Properties predicted by machine learning for materials that may not exist:

We ran ML-r²SCAN+rVV10 on amorphous In70Sn20Ni10 oxide (remark: a learned potential made the glass) and found that its density is 6.8 g/cm3. We ran ML-r²SCAN+rVV10 on 1L-SnO contacted by Sn (101) and found that its Wad (unrelaxed) is 0.3 J/m^2.